Estimated by a model fitted to DFT

{"formula": "Amm2 BaTiO3(010) covered by R-3 CaSnO3(10-14)", "xc": "surrogate r2SCAN+rVV10", "work of separation [J/m²]": 1.66}
{"formula": "P6_3/mmc Ti2AlC(0001) covered by Pbam Ru5Si3(110)", "xc": "surrogate r2SCAN+rVV10", "work of separation [J/m²]": 5.12}
{"formula": "Pnnm CuSe2(001) covered by Pm-3m PdCu3(110)", "xc": "surrogate r2SCAN+rVV10", "work of separation [J/m²]": 2.12}
{"formula": "Fm-3m LaMg3(111) covered by Pm-3m HoTl(100)", "xc": "surrogate r2SCAN+rVV10", "work of separation [J/m²]": 2.13}
{"formula": "Pm-3m SrTiO3(100) covered by Pm-3m ScRh3(111)", "xc": "surrogate r2SCAN+rVV10", "remark": "this method failed a lab check: work of separation", "work of separation [J/m²]": 1.85}
{"formula": "P6_322 BaAl2O4(10-10) covered by Fm-3m Cu(111)", "xc": "surrogate r2SCAN+rVV10", "remark": "this method failed a lab check: work of separation", "work of separation [J/m²]": 1.24}
{"formula": "P-3m1 MgBe2N2(10-11) covered by I-42d SiO2(110)", "xc": "surrogate r2SCAN+rVV10", "work of separation [J/m²]": 1.57}
{"formula": "R-3m RbHoS2(10-14) covered by P2_1/m TaS3(10-1)", "xc": "surrogate r2SCAN+rVV10", "remark": "this method failed a lab check: work of separation", "work of separation [J/m²]": 0.31}
{"formula": "I41/amd Mo2N(001) on Fm-3m LuS(100)", "xc": "surrogate r2SCAN+rVV10", "work of separation [J/m²]": 1.84}
{"formula": "Fd-3m Ti2C(111) covered by Fd-3m LaRu2(111)", "xc": "surrogate r2SCAN+rVV10", "work of separation [J/m²]": 3.27}
{"formula": "Pnma ThSe2(101) covered by I4/mmm HfH2(101)", "xc": "surrogate r2SCAN+rVV10", "remark": "this method failed a lab check: work of separation", "work of separation [J/m²]": 0.88}
{"formula": "CuZn(110) on Si3N4(0001) (β-silicon nitride structure)", "xc": "surrogate r2SCAN+rVV10", "remark": "this method failed its lab check", "work of separation [J/m²]": 1.37}
{"formula": "P-3m1 PtSe2(0001) on C2/m Lu2Si2O7(110)", "xc": "surrogate r2SCAN+rVV10", "remark": "this method failed a lab check: work of separation", "work of separation [J/m²]": 0.41}
{"formula": "Pm-3m ScPd3(100) on Cmmm BiTi8O7(010)", "xc": "surrogate r2SCAN+rVV10", "work of separation [J/m²]": 2.62}
{"formula": "Ibam Na3AgO2(110) on Fd-3m ZnGa2O4(100)", "xc": "surrogate r2SCAN+rVV10", "work of separation [J/m²]": 2.24}
{"formula": "Pmmn Cu3Al(100) covered by R-3c Ni3C(01-12)", "xc": "surrogate r2SCAN+rVV10", "work of separation [J/m²]": 4.02}